Compound; Theory; Remark; Electron barrier [eV]
CdZnTe₂(001) with an YGe overlayer; ML-r²SCAN with HSE06 band edges; this method failed a lab check; 0.42
3C-SiC(100) with a VAu₂ overlayer; ML-r²SCAN with HSE06 band edges; this method failed a lab check; 0.42